Machine-learning estimates, not calculations

monoclinic ZrO2, titanium on the zirconium site paired with cobalt in an interstitial position
functional: ML-predicted HSE06
binding energy of the complex for Ti_Zr^{•} + Co_i^{•••} ⇌ (Ti_Zr-Co_i)^{••••} (isolated defects minus complex): 0.16 eV

alpha-quartz SiO2 (P3221), fluorine on the oxygen site paired with potassium in an interstitial position
functional: ML-predicted HSE06
binding energy of the complex for F_O^{•} + K_i^{•} ⇌ (F_O-K_i)^{••} (isolated defects minus complex): -0.86 eV

wurtzite BeO (P63mc), C on O's site next to interstitial Cr
functional: ML-predicted HSE06
binding energy of the complex for C_O′′ + Cr_i′′ ⇌ (C_O-Cr_i)′′′′ (isolated defects minus complex): -0.86 eV

3C-SiC, nickel on the carbon site paired with phosphorus on the silicon site
functional: ML-estimated HSE06
binding energy of the complex for Ni_C′′ + P_Si^{•} ⇌ (Ni_C-P_Si)′ (isolated defects minus complex): 1.81 eV

Si2N2O (Cmc21), P on O's site next to interstitial Fe
functional: surrogate HSE06
binding energy of the complex for P_O^{×} + Fe_i^{•} ⇌ (P_O-Fe_i)^{•} (isolated defects minus complex): 1.22 eV

zinc-blende GaAs (F-43m), Ca on Ga's site next to Ga on As's site
functional: ML-predicted HSE06
binding energy of the complex for neutral defects (isolated defects minus complex): 0.92 eV

wurtzite ZnO (P63mc), Al on Zn's site next to N on O's site
functional: estimated HSE06
binding energy of the complex for Al_Zn^{•} + N_O′ ⇌ (Al_Zn-N_O)^{×} (isolated defects minus complex): 0.85 eV

alpha-GaN, yttrium on the gallium site paired with copper in an interstitial position
functional: ML-estimated HSE06
binding energy of the complex for Y_Ga^{×} + Cu_i^{•} ⇌ (Y_Ga-Cu_i)^{•} (isolated defects minus complex): 0.28 eV

molybdenite (MoS2) (P63/mmc), hafnium on the molybdenum site paired with cobalt in an interstitial position
functional: ML-estimated HSE06
binding energy of the complex for Hf_Mo′′ + Co_i^{•} ⇌ (Hf_Mo-Co_i)′ (isolated defects minus complex): 1.07 eV

rutile GeO2, chlorine on the oxygen site paired with iron in an interstitial position
functional: ML-predicted HSE06
binding energy of the complex for Cl_O^{•} + Fe_i^{•} ⇌ (Cl_O-Fe_i)^{••} (isolated defects minus complex): -0.41 eV

orthorhombic HfO2 (Pca21), selenium on the oxygen site paired with silicon on the hafnium site
functional: surrogate HSE06
binding energy of the complex for Se_O^{••••} + Si_Hf^{•} + h⁺ ⇌ (Se_O-Si_Hf)^{••••••} (isolated defects minus complex): 3.14 eV

cubic diamond (C), sodium substitutional paired with hydrogen in an interstitial position
functional: ML-predicted HSE06
binding energy of the complex for Na_C^{×} + H_i^{×} ⇌ (Na_C-H_i)^{×} (isolated defects minus complex): 4.3 eV

wurtzite AlN, molybdenum on the aluminum site paired with zinc on the aluminum site
functional: ML-estimated HSE06
binding energy of the complex for Mo_Al^{•} + Zn_Al′ ⇌ (Mo_Al-Zn_Al)^{×} (isolated defects minus complex): 0.63 eV

bixbyite In2O3 (Ia-3), Hf on In's site next to Nb on In's site
functional: ML-HSE06
binding energy of the complex for E_F = E_v + E_g/2 (isolated defects minus complex): -0.57 eV

HfZrO4 (Pc), S on O's site next to Zn on Zr's site, an ordered alloy
functional: estimated HSE06
binding energy of the complex for n-type limit, E_F = E_c (isolated defects minus complex): 0.98 eV

theta-Al2O3 (C2/m), germanium on the aluminum site paired with lithium on the aluminum site
functional: ML-predicted HSE06
binding energy of the complex for Ge_Al^{•} + Li_Al′′ ⇌ (Ge_Al-Li_Al)′ (isolated defects minus complex): 1.18 eV

bixbyite Y2O3, carbon on the oxygen site paired with nitrogen on the oxygen site
functional: surrogate HSE06
binding energy of the complex for neutral defects (isolated defects minus complex): 2.51 eV

2H-WSe2, lanthanum on the tungsten site paired with nitrogen in an interstitial position
functional: estimated HSE06
binding energy of the complex for La_W′ + N_i^{×} ⇌ (La_W-N_i)′ (isolated defects minus complex): 0.95 eV

monoclinic Ga2O3, molybdenum on the gallium site paired with hydrogen in an interstitial position
functional: estimated HSE06
binding energy of the complex for Mo_Ga^{••} + H_i^{•} ⇌ (Mo_Ga-H_i)^{•••} (isolated defects minus complex): -0.72 eV

rutile TiO2, barium on the titanium site paired with tantalum on the titanium site
functional: ML-HSE06
binding energy of the complex for Ba_Ti^{•} + Ta_Ti^{•} ⇌ (Ba_Ti-Ta_Ti)^{••} (isolated defects minus complex): 0.01 eV

diamond cubic Si, palladium substitutional paired with a vanadium substitutional
functional: surrogate HSE06
binding energy of the complex for Pd_Si^{×} + vanadium_Si^{×} ⇌ (Pd_Si-vanadium_Si)^{×} (isolated defects minus complex): 1.08 eV

monoclinic InGaZnO4 (P2/m), lithium on the gallium site paired with magnesium on the zinc site, an ordered alloy
functional: ML-estimated HSE06
binding energy of the complex for Li_Ga′ + Mg_Zn^{×} ⇌ (Li_Ga-Mg_Zn)′ (isolated defects minus complex): 0.05 eV

cubic Sc2O3 (Ia-3), Mg on Sc's site next to interstitial Cr
functional: surrogate HSE06
binding energy of the complex for Mg_Sc′ + Cr_i^{•••} ⇌ (Mg_Sc-Cr_i)^{••} (isolated defects minus complex): 1.42 eV

h-BN (P63/mmc), Si on B's site next to interstitial C
functional: estimated HSE06
binding energy of the complex for Si_B^{×} + C_i^{×} ⇌ (Si_B-C_i)^{×} (isolated defects minus complex): 1.78 eV

β-Si3N4 (P63/m), magnesium on the silicon site paired with antimony on the silicon site
functional: ML-predicted HSE06
binding energy of the complex for neutral defects (isolated defects minus complex): 4.39 eV

zinc-blende GaP (F-43m), oxygen on the phosphorus site paired with zirconium on the gallium site
functional: ML-HSE06
binding energy of the complex for p-type limit, E_F = E_v (isolated defects minus complex): 0.16 eV

tetragonal ZrSiO4 (I41/amd), germanium on the silicon site paired with hydrogen in an interstitial position
functional: ML-HSE06
binding energy of the complex for neutral defects (isolated defects minus complex): 0.76 eV